These calculated values have been blurred a little, so none is exact.

Approximate r²SCAN+rVV10 with HSE06 band edges puts the conduction offset (film less substrate) for a rhombohedral Ca2PI(0001)/hexagonal InN(0001)A heterostructure at about 2.9 eV.
[approximate r²SCAN+rVV10 with HSE06 band edges] The conduction offset (film less substrate) for a kesterite Cu2ZnSnS4(100)/cubic SrTiO3(100) heterostructure is 0.4 eV.
The predicted conduction offset (film less substrate) for 4H SiC(10-10) on Pnnm RuP2(001), using approximate r²SCAN+rVV10 with HSE06 band edges, is about 1.42 eV.
The approximate r²SCAN+rVV10 with HSE06 band edges conduction offset (film less substrate) for a rhombohedral Ca2PI(0001)/trigonal Ge2Sb2Te5(0001) heterostructure is 0.85 eV.
When a hexagonal CaIn2P2(10-10)/cubic InP(110) heterostructure is treated with approximate r²SCAN+rVV10 with HSE06 band edges, the conduction offset (film less substrate) is about 1.34 eV.
The short answer is that the approximate r²SCAN+rVV10 with HSE06 band edges conduction offset (film less substrate) for an orthorhombic Rb2S3(110)/fluorite CaF2(111) heterostructure is -1.7 eV.
Within approximate r²SCAN+rVV10 with HSE06 band edges, the conduction offset (film less substrate) for a cubic CeO2(111)/hexagonal GaN(0001)A heterostructure comes to -0.8 eV.
Note on an orthorhombic CsS(010)/cubic Si(111) heterostructure: conduction offset (film less substrate) with approximate r²SCAN+rVV10 with HSE06 band edges is about 0.30 eV.
Next is a palmierite-type Ba3V2O8(01-12)/hexagonal PrBr3(10-10) heterostructure (remark: 4f levels left out), where approximate r²SCAN+rVV10 with HSE06 band edges puts the conduction offset (film less substrate) at 0.57 eV.
In the approximate r²SCAN+rVV10 with HSE06 band edges description of a zinc-blende AlSb(100)/PbFCl-type LaSF(001) heterostructure, the conduction offset (film less substrate) is about 1.12 eV.
Within approximate r²SCAN+rVV10 with HSE06 band edges, the conduction offset (film less substrate) for a cubic HfPdSn(110)/tetragonal MgF2(100) heterostructure comes to about -2.40 eV.
Approximate r²SCAN+rVV10 with HSE06 band edges predicts the conduction offset (film less substrate) for a hexagonal SrAs(10-10)/rhombohedral B6P(10-11) heterostructure to be -1.28 eV.
Density functional theory with approximate r²SCAN+rVV10 with HSE06 band edges puts the conduction offset (film less substrate) for a rhombohedral Ba3W2O9(11-23)/orthorhombic Na2PtO2(001) heterostructure at -1.1 eV.
The conduction offset (film less substrate) obtained with approximate r²SCAN+rVV10 with HSE06 band edges for a monoclinic ZnSiO3(100)/monoclinic ZrS3(001) heterostructure is about 3.69 eV.
The predicted conduction offset (film less substrate) for a chalcopyrite CaGeN2(110)/rhombohedral KYS2(0001) heterostructure, using approximate r²SCAN+rVV10 with HSE06 band edges, is about 0.7 eV.
Property: conduction offset (film less substrate); system: Pna21 CdP2(100) on F-43m GaP(110); approximate r²SCAN+rVV10 with HSE06 band edges value: 0.3 eV.
